thallium(0001)/zirconium silicate (101) interface by ML-r²SCAN+rVV10 with HSE06 band edges -> Schottky barrier to the conduction band 2.7 eV
palladium(111)/lanthanum gallate (120) interface by ML-r²SCAN+rVV10 with HSE06 band edges -> Schottky barrier to the conduction band 3.0 eV
silver(001)/Sn-terminated calcium stannate (010) interface by ML-r²SCAN+rVV10 with HSE06 band edges -> Schottky barrier to the conduction band 1.4 eV
platinum(001)/Ca-terminated calcium titanate (010) interface by ML-r²SCAN+rVV10 with HSE06 band edges -> Schottky barrier to the conduction band 1.5 eV
gold(111)/Sr-terminated strontium hafnate (010) interface by ML-r²SCAN+rVV10 with HSE06 band edges -> Schottky barrier to the conduction band 3.7 eV
tungsten(110)/strontium stannate (001) interface by ML-r²SCAN+rVV10 with HSE06 band edges -> Schottky barrier to the conduction band -0.1 eV
molybdenum(110)/TiO2-terminated strontium titanate (001) interface by ML-r²SCAN+rVV10 with HSE06 band edges -> Schottky barrier to the conduction band 0.1 eV
K(110) on SiO2(001) (α-cristobalite structure) by ML-r²SCAN+rVV10 with HSE06 band edges -> Schottky barrier to the conduction band 2.2 eV
CuZn(110)/zinc aluminate (001) interface by ML-r²SCAN+rVV10 with HSE06 band edges -> Schottky barrier to the conduction band 2.7 eV
strontium(111)/BaO-terminated barium zirconate (001) interface by ML-r²SCAN+rVV10 with HSE06 band edges -> Schottky barrier to the conduction band 0.3 eV
scandium(0001)/sodium chloride (001) interface by ML-r²SCAN+rVV10 with HSE06 band edges -> Schottky barrier to the conduction band 1.2 eV
Mo(110) on LaPO4(001) (monazite structure) by ML-r²SCAN+rVV10 with HSE06 band edges -> Schottky barrier to the conduction band 2.8 eV
rhodium(111)/tin dioxide (100) interface by ML-r²SCAN+rVV10 with HSE06 band edges -> Schottky barrier to the conduction band 0.2 eV
molybdenum(110)/BaO-terminated barium stannate (001) interface by ML-r²SCAN+rVV10 with HSE06 band edges -> Schottky barrier to the conduction band -0.6 eV
palladium(001)/rutile-structured titanium dioxide (110) interface by ML-r²SCAN+rVV10 with HSE06 band edges -> Schottky barrier to the conduction band 0.7 eV
silver(001)/lithium tantalate (11−20) interface by ML-r²SCAN+rVV10 with HSE06 band edges -> Schottky barrier to the conduction band 1.1 eV
gold(001)/strontium oxide (001) interface by ML-r²SCAN+rVV10 with HSE06 band edges -> Schottky barrier to the conduction band 3.0 eV
rhodium(001)/indium tantalate (010) interface by ML-r²SCAN+rVV10 with HSE06 band edges -> Schottky barrier to the conduction band 2.0 eV
chromium(110)/lithium carbonate (001) interface by ML-r²SCAN+rVV10 with HSE06 band edges -> Schottky barrier to the conduction band 3.2 eV
strontium(111)/lithium fluoride (110) interface by ML-r²SCAN+rVV10 with HSE06 band edges -> Schottky barrier to the conduction band 4.0 eV
ruthenium(0001)/lithium phosphate (110) interface by ML-r²SCAN+rVV10 with HSE06 band edges -> Schottky barrier to the conduction band 4.6 eV
gold(111)/TiO2-terminated strontium titanate (001) interface by ML-r²SCAN+rVV10 with HSE06 band edges -> Schottky barrier to the conduction band 0.9 eV
tantalum(110)/scandium nitride (001) interface by ML-r²SCAN+rVV10 with HSE06 band edges -> Schottky barrier to the conduction band -0.5 eV
scandium(0001)/α-cristobalite-structured silica(101) interface by ML-r²SCAN+rVV10 with HSE06 band edges -> Schottky barrier to the conduction band 2.5 eV